Estimates, from a fitted model

For each compound: ML-estimated fundamental gap [electron-volts]; ML-estimated Vickers hardness H_V [GPa]; ML-estimated formation enthalpy [eV per atom]
Na2Zn3Ge2Se8 | 2.4 2.32 -0.75
Fe2Cu2GeS5 [No. 12] | 1.4 3.25 -0.52
FeHg3SbPS4 | 1.4 1.36 -0.31
InCl3 (indium(III) chloride) | 5.1 0.68 -1.40
GaTe0.97Se0.03 | 1.6 0.50 -0.55
K0.08Cu1.92Se | 1.4 1.07 -0.24
MgAg2GeO4 | 2.4 3.95 -1.56
Eu2W5O13 | 1.0 9.8 -2.47
Tb0.97Sc0.03GaO3 [No. 62] | 5.1 11.5 -3.12
BaBiWBrO5 | 3.2 2.59 -2.21
Ho0.85Lu0.15MnO3 [No. 62] | 1.3 13.6 -3.04
CS0.1Se1.9 [No. 64] | 2.8 1.27 0.51
Cd0.75Be0.25In2S4 [No. 227] | 2.3 3.00 -0.79
TlGaGe3Se8 | 2.1 2.07 -0.44
Bi3Zr5N9O | 1.6 8.4 -1.16
Tl9Tb0.08Ce0.92Te6 | 0.48 1.02 -0.49
Ti6Ga32Se21 [No. 157] | 1.0 2.83 -0.62
TlP3BaS6 | 2.6 1.18 -0.72
Sr2BaSn2Se6O | 2.1 2.19 -1.56
Cs3Bi1.4Sb0.6Br9 | 2.4 0.58 -1.33
Ho7Se6F9 | 2.9 4.18 -3.38
Rb2.96K0.04LaI6 [No. 225] | 4.0 0.473 -1.70
La2Ge0.04V1.96IO9 | 3.5 5.0 -2.85
elpasolite Cs2KGdCl6 | 5.9 0.71 -2.48
Ga0.95In0.05N | 3.1 15.1 -0.68
Cs2ZnBr3Cl3 | 2.9 0.68 -1.50
Ca0.4Mg0.6Se | 4.0 2.20 -1.82
AlAs0.2Sb0.8 | 1.6 4.23 -0.32
La2ZnS4 | 2.7 2.96 -2.04
Cs2NaGdI6 | 3.4 0.64 -1.70
HfS0.6Se1.4 | 1.3 2.18 -1.57
PbTaO3 | 2.3 6.3 -2.38